Machine-learning estimates, not calculations

ML-predicted r2SCAN+rVV10 run on LaCuO3(10-14)/CoSi2(110) finished: ideal work of separation = 4.01 J/m²
ML-predicted r2SCAN+rVV10 run on P63/mmc PtSn(10-10) on R-3m CsICl2(11-20) (remark: this method failed a lab check: work of separation) finished: ideal work of separation = 0.34 J/m²
ML-predicted r2SCAN+rVV10 run on CuAl2(110)/PaAs2(001) finished: ideal work of separation = 1.43 J/m²
ML-predicted r2SCAN+rVV10 run on P4/mcc NbTe4(111) on Fm-3m K2Pt(111) (remark: this method failed a lab check: work of separation) finished: ideal work of separation = 0.93 J/m²
ML-predicted r2SCAN+rVV10 run on Au(100)/ZnTe(111)B (remark: this method failed a lab check: work of separation) finished: ideal work of separation = 1.12 J/m²
ML-predicted r2SCAN+rVV10 run on Imm2 Cu2SnTe3(101) on Fm-3m AcH2(111) finished: ideal work of separation = 1.4 J/m²
ML-predicted r2SCAN+rVV10 run on Fm-3m Fe3Al(100) on R-3m Ba3Nb2O8(01-12) (remark: this method failed a lab check: work of separation) finished: ideal work of separation = 1.02 J/m²
ML-predicted r2SCAN+rVV10 run on PbZrO3(001)/InGaO3(11-20) finished: ideal work of separation = 2.07 J/m²
ML-predicted r2SCAN+rVV10 run on hexagonal La(0001)/MgTiO3(01-12) (remark: this method failed a lab check: work of separation) finished: ideal work of separation = 1.57 J/m²
ML-predicted r2SCAN+rVV10 run on K(110) on Li3PO4(110) (lithiophosphate structure) (remark: this method failed a lab check: a work of adhesion's change between two substrates) finished: ideal work of separation = 0.39 J/m²
ML-predicted r2SCAN+rVV10 run on Pnnm CrB4(100) on I-4 ZnIn2Se4(001) (remark: this method failed a lab check: work of separation) finished: ideal work of separation = 2.64 J/m²
ML-predicted r2SCAN+rVV10 run on Ca(111)/GeO2(0001) (quartz type) interface (remark: this method failed a lab check: a work of adhesion's change between two substrates) finished: ideal work of separation = 1.67 J/m²
ML-predicted r2SCAN+rVV10 run on V(111)/NiSi2(110) finished: ideal work of separation = 4.13 J/m²
ML-predicted r2SCAN+rVV10 run on Ti2AlN(0001)/YSi(010) finished: ideal work of separation = 2.46 J/m²
ML-predicted r2SCAN+rVV10 run on WB(001)/TaAs(103) finished: ideal work of separation = 2.26 J/m²
ML-predicted r2SCAN+rVV10 run on FePd(101)/Mo3Si(111) finished: ideal work of separation = 3.95 J/m²